Machine-learning estimates, not calculations

* α-Al2O3, extra Co atom between lattice sites as a nearest neighbour of the Ga-on-Al substitution: ML-estimated HSE06 equilibrium binding energy at the conduction band's bottom 0.37 eV
* rutile GeO2 (P42/mnm), Ba_Ge-P_O pair: estimated HSE06 E_B (neutral) 2.58 eV
* zinc-blende GaAs, complex of Al replacing a Ga atom and Ga on the As site: estimated HSE06 binding energy (positive if they attract) (Al_Ga(0) + Ga_As(-2) → Al_Ga–Ga_As(-2)) -0.06 eV
* bixbyite In2O3, one Mn atom in an interstitial position paired with Ca occupying one In site at nearest-neighbour distance: ML-estimated HSE06 binding energy of the pair in charge state +3 2.12 eV
* wurtzite GaN, nearest-neighbor pair of I replacing a N atom and Ge substituting for Ga: surrogate HSE06 binding energy of the pair in charge state +1 0.36 eV
* germanium, In on Ge's site next to O on Ge's site: ML-HSE06 energy lowering upon pairing, In_Ge(-1) + O_Ge(+1) → In_Ge–O_Ge(0) 1.41 eV
* monoclinic HfO2, Ta on Hf's site next to W on Hf's site: surrogate HSE06 energy gain upon Ta_Hf(0) + W_Hf(0) → Ta_Hf–W_Hf(0) 0.11 eV
* baddeleyite (ZrO2), complex of the Al_Zr substitutional defect and one Co atom in an interstitial position at nearest-neighbour separation: surrogate HSE06 reaction energy gain for Al_Zr(0) + Co_i(+3) → Al_Zr–Co_i(+3) 1.09 eV
* β-Ga2O3 (C2/m), C_O-Fe_Ga complex: ML-estimated HSE06 neutral binding energy 0.02 eV
* zinc-blende InP, N on P's site next to interstitial Li: ML-HSE06 binding energy, neutral complex from neutral partners 0 eV
* zinc-blende ZnSe, Mo at a site normally held by Zn with the H_i defect as its nearest neighbour: estimated HSE06 binding energy (Fermi level at the valence band's top) -0.73 eV
* diamond cubic Si, Ag_Si substitution next to Nb at a Si site: ML-predicted HSE06 binding energy for Ag_Si(0) + Nb_Si(+1) → Ag_Si–Nb_Si(+1) 0.85 eV
* 4H-SiC, Al on Si's site next to F on C's site: ML-estimated HSE06 binding energy for Al_Si(-1) + F_C(+3) → Al_Si–F_C(+2) 2.29 eV
* hafnon, HfSiO4, In on the Si site next to Ta on the Hf site: ML-HSE06 pair binding energy for a Fermi level at mid-gap 0.64 eV
* wurtzite ZnO (P63mc), Se_O-Li_i pair: estimated HSE06 reaction energy gain for Se_O(0) + Li_i(+1) → Se_O–Li_i(+1) 0.16 eV
* cubic diamond (C), Ti occupying one C site paired with the C monovacancy at nearest-neighbour distance: ML-estimated HSE06 fixed-charge binding energy (q = 0) 7.36 eV